At the ML-r2SCAN level, Ti2Rh9Sn [P4/mmm] shows a plasma frequency of 4.51 eV.
At the ML-r2SCAN level, amorphous Si49Ti30Sc21 oxide (remark: a learned potential made the glass) shows an estimated gap with tail states of 3.24 eV.
At the ML-RPBE level, a (031)-oriented TiRu<sub>6</sub>Al<sub>5</sub> surface [Immm, No. 71] shows an adsorption energy of CO by RPBE of -2.14 eV.
According to ML-r²SCAN+rVV10, K<sub>2</sub>CdI<sub>4</sub> [Fd-3m, No. 227] has a shear modulus of 4.41 GPa.